To the reader: each result here is what a machine-learned model estimates the named functional would give, not a calculation or measurement. Some random noise has been added.

Checked the estimated r2SCAN relaxed interfacial work of separation for RuAl(110) on B-ended ZrB2(0001) (aluminium diboride structure) with an amount of S equivalent to 3/4 ML between them (remark: not checked against measurements) and got about 0.91 J/m2.
For VB(101) (CrB structure) coated with Pd(001), with an amount of H equivalent to 3/4 ML at the boundary (remark: not checked against measurements), estimated r2SCAN gives the relaxed work of separation (cost per unit area of detaching the film, with the impurity on the more favourable face) as 2.98 J/m².
The estimated r2SCAN functional places the work of separation (relaxed separated slabs minus the joined interface, per unit area, with the impurity on its preferred side) for IrO2(100) (rutile structure) coated with Ag(001), with Al at an areal density of 4.7 nm^-2 at the boundary (remark: not checked against measurements) at 1.3 J/m2.
At the estimated r2SCAN+rVV10 level, the work of separation (relaxed separated slabs minus the joined interface, per unit area, with the impurity on its preferred side) for the TiN(001)/AlF3(01-12) (rhombohedral trifluoride structure) interface with H at a dose of 1.0e15 cm^-2 (remark: this method failed a lab check: a work of adhesion's change between two substrates) is about 0.8 J/m2.
Estimated relaxed work of separation (impurity left on the energetically preferred surface) for a film of Au(001) on FeB-type TiSi(110) with a sheet density of 1.2e15 H atoms per cm² at the interface (remark: this method has passed no lab check, and failed one on pairs that react) (estimated r2SCAN+rVV10): 1.6 J/m2.
Density functional theory with estimated r2SCAN puts the work of separation for Cu(111) in contact with La2SiO5(100) (X1 oxyorthosilicate structure) across an interface containing Cr impurities at 6.7e14 cm⁻² (remark: not checked against measurements) at about 1.1 J/m².
If you need the work of separation after relaxation for Nb(110) in contact with HfSi(210) (FeB structure) across an interface containing H impurities at 2.8e14 cm⁻² (remark: this method has passed no lab check, and failed one on pairs that react), estimated r2SCAN+rVV10 gives 3.5 J/m2.
In this work, the work of separation (relaxed, with the impurity staying on whichever surface gives the lower energy) for the RuAl(110)/LaAlO3(10-14) (rhombohedral perovskite structure) interface with B at 2/3 monolayer coverage (remark: not checked against measurements) at the estimated r2SCAN level is 1.8 J/m2.
